Estimates, from a fitted model

# ML-estimated Poisson's ratio; ML-estimated microhardness [gigapascals]; ML-estimated volume per atom [Å³]
Li3In3H16N2: 0.25, 1.50, 11.1
Tm2Hf2O7 (thulium hafnate): 0.27, 12.9, 12.8
Zr6V4P3C7: 0.23, 13.8, 12.8
Tb3Co3Pt: 0.34, 4.67, 19.1
HZr4OP4: 0.26, 8.5, 16.6
La3TaO7: 0.27, 7.1, 14.9
Se3Hf2O3N2 [Fm-3m, cubic]: 0.30, 4.63, 18.7
Zr0.97Fe2Au0.03: 0.26, 8.9, 14.8
RuGe3 [Im-3]: 0.26, 6.1, 16.5
Hf3SiC2: 0.21, 6.3, 14.3
InGa4H20N: 0.26, 1.28, 12.7
Al2.38Cu1.62: 0.29, 7.0, 14.9
NbTiPt: 0.33, 6.7, 16.3
ICl5: 0.26, 0.62, 30
BaSr2Zr2Sn4O15: 0.27, 9.6, 13.3
TeCN6H3: 0.31, 1.40, 12.7